Surrogate-model predictions

A pair made of an interstitial Ni atom and an interstitial vanadium atom in elemental silicon-I was studied in ML-estimated HSE06 hybrid DFT, where its binding energy (positive if they attract) (Ni_i(0) + vanadium_i(+2) → Ni_i–vanadium_i(+2)) equals 0.19 eV.